Pm-3m RbCaF3(100) on P63/mmc MoSe2(0001) was studied in ML-r2SCAN+rVV10 with HSE06 band edges, where its valence band discontinuity ΔE<sub>v</sub> (positive if higher in RbCaF<sub>3</sub>) equals -3.15 eV.
Within ML-r2SCAN+rVV10 with HSE06 band edges, P42/nmc HfO2(100) on I4/mmm Ca4Sb2O(001) is found to have a valence band discontinuity ΔE<sub>v</sub> (positive if higher in HfO<sub>2</sub>) of -4.32 eV.
the cubic C(100)/rhombohedral B<sub>6</sub>As(10-11) interface was studied in ML-r2SCAN+rVV10 with HSE06 band edges, where its valence band discontinuity ΔE<sub>v</sub> (positive if higher in C) equals 0.81 eV.
Within ML-r2SCAN+rVV10 with HSE06 band edges, the orthorhombic KCuO<sub>2</sub>(010)/orthorhombic LaBO<sub>3</sub>(100) interface, lattice match 2 is found to have a valence band discontinuity ΔE<sub>v</sub> (positive if higher in KCuO<sub>2</sub>) of 0.94 eV.
Within ML-r2SCAN+rVV10 with HSE06 band edges, the tetragonal Si<sub>3</sub>Ge(112) [diamond structure (110)]/tetragonal BaTiO<sub>3</sub>(210) interface is found to have a valence band discontinuity ΔE<sub>v</sub> (positive if higher in Si<sub>3</sub>Ge) of 3.12 eV.
Within ML-r2SCAN+rVV10 with HSE06 band edges, the cubic KCl(110)/hexagonal BeO(10-10) interface is found to have a valence band discontinuity ΔE<sub>v</sub> (positive if higher in KCl) of 0.29 eV.
the orthorhombic BaCu<sub>2</sub>S<sub>2</sub>(101)/tetragonal GeO<sub>2</sub>(110) interface was studied in ML-r2SCAN+rVV10 with HSE06 band edges, where its valence band discontinuity ΔE<sub>v</sub> (positive if higher in BaCu<sub>2</sub>S<sub>2</sub>) equals 3.26 eV.
the β-SiB<sub>3</sub>(010)/monoclinic As<sub>2</sub>Te<sub>3</sub>(001) interface was studied in ML-r2SCAN+rVV10 with HSE06 band edges, where its valence band discontinuity ΔE<sub>v</sub> (positive if higher in SiB<sub>3</sub>) equals -0.88 eV.
the α-GaF<sub>3</sub>(11-20)/orthorhombic Zn<sub>2</sub>SnO<sub>4</sub>(010) [spinel (110)] interface was studied in ML-r2SCAN+rVV10 with HSE06 band edges, where its valence band discontinuity ΔE<sub>v</sub> (positive if higher in GaF<sub>3</sub>) equals -3.47 eV.
Within ML-r2SCAN+rVV10 with HSE06 band edges, the tetragonal BiOCl(001)/marcasite-type OsSb<sub>2</sub>(110) interface is found to have a valence band discontinuity ΔE<sub>v</sub> (positive if higher in BiOCl) of -2.93 eV.
Within ML-r2SCAN+rVV10 with HSE06 band edges, the tetragonal BaTe<sub>3</sub>(001)/tetragonal InGaAs<sub>2</sub>(100) [zincblende (110)] interface is found to have a valence band discontinuity ΔE<sub>v</sub> (positive if higher in BaTe<sub>3</sub>) of -0.80 eV.
Within ML-r2SCAN+rVV10 with HSE06 band edges, the orthorhombic SrZrO<sub>3</sub>(010)/cubic ZnS(100) interface is found to have a valence band discontinuity ΔE<sub>v</sub> (positive if higher in SrZrO<sub>3</sub>) of -0.81 eV.
the tetragonal HgCdTe<sub>2</sub>(001) [zincblende (100)]/B1 MgO(100) interface, lattice match 2 was studied in ML-r2SCAN+rVV10 with HSE06 band edges, where its valence band discontinuity ΔE<sub>v</sub> (positive if higher in HgCdTe<sub>2</sub>) equals 1.59 eV.
Within ML-r2SCAN+rVV10 with HSE06 band edges, the monoclinic V<sub>2</sub>O<sub>5</sub>(001)/tetragonal TeO<sub>2</sub>(101) interface is found to have a valence band discontinuity ΔE<sub>v</sub> (positive if higher in V<sub>2</sub>O<sub>5</sub>) of -1.86 eV.
Within ML-r2SCAN+rVV10 with HSE06 band edges, the cubic antiperovskite Ca<sub>3</sub>PN(110)/orthorhombic Zn<sub>2</sub>SnO<sub>4</sub>(010) [spinel (110)] interface, lattice match 3 is found to have a valence band discontinuity ΔE<sub>v</sub> (positive if higher in Ca<sub>3</sub>PN) of 2.41 eV.
the monoclinic Ta<sub>2</sub>O<sub>5</sub>(100)/cubic C(111) interface was studied in ML-r2SCAN+rVV10 with HSE06 band edges, where its valence band discontinuity ΔE<sub>v</sub> (positive if higher in Ta<sub>2</sub>O<sub>5</sub>) equals -1.94 eV.